Estimated by a model fitted to DFT

* Ta3Al2C(100)/TiSi2(010) (Cmcm) interface: ML-r²SCAN+rVV10 work of separation 4.08 J/m²
* Fd-3m HfW2(111) on P63/mcm Ta5N6(0001): ML-r²SCAN+rVV10 work of separation 5.21 J/m²
* I4/mmm Mn2Au(001) on P4mm BaTiO3(100): ML-r²SCAN+rVV10 (remark: this method failed a lab check: work of separation) work of separation 2 J/m²
* Sb(0001)/Sc3InN(100) interface: ML-r²SCAN+rVV10 work of separation 1.35 J/m²